Values estimated by a neural network for real and hypothetical materials (not calculations):

[ML-r²SCAN+rVV10] bilayer TaCl2 (remark: this method failed a lab check): interfacial work of separation = 0.241 J/m²
[ML-r²SCAN+rVV10] melt-quenched amorphous B0.53C0.47 (2.710 g/cm3) (remark: a learned potential made the glass): modulus of elasticity = 433 GPa
[ML-GW (G0W0@r²SCAN)] Ba3GdHfAlO8 (space group C2/m): estimated bandgap = 5.70 eV
[ML-HSE06] NaBr3O4·2H2O (space group C2/c, monoclinic): estimated bandgap = 4.90 eV
[ML-HSE06] As3Cu4ScSe12Te4Zn8 (space group I-42m, tetragonal), (101) surface plane, from the bulk band edges: IP = 5.58 eV
[ML-r²SCAN+rVV10] C14H16N6O4 (space group P2_1, monoclinic): effective mass (holes) = 8.7 m0
[ML-r2SCAN] HSSm (space group P6_3/mmc, hexagonal): electron effective mass m* = 0.38 m0
[ML-r²SCAN+rVV10] two-layer AgAlP2Se6 (remark: this method failed a lab check): interfacial work of separation = 0.257 J/m²